formula; space group; functional; ion-clamped dielectric constant
NaCrF4; P21/c; ML-HSE06; 2.16
lead aluminate; Ama2; ML-r²SCANh; 3.32
Ba3PNO6; P3; ML-HSE06; 2.97
CsY(SeO3)2; Pa-3; ML-r²SCAN; 3.09
PdCo(CO3)F2; P63; ML-r²SCAN+U and HSE06; 3.41
Ca5Sn2P6; Pbam; ML-r²SCAN and r²SCAN+rVV10; 9.0
La4Y2O9; P21/m; ML-HSE06; 3.82
BaCa2(PO4)2; R-3; ML-HSE06; 2.89
Sn3SiO8; P-1; ML-HSE06; 3.73
MgVP2O7; P21/c; ML-HSE06; 2.76
Na10Ta2Nb3F30; P3c1; ML-r²SCAN+U and HSE06; 2.18
Lu2HfSe5; Pnma; ML-r²SCAN; 9.2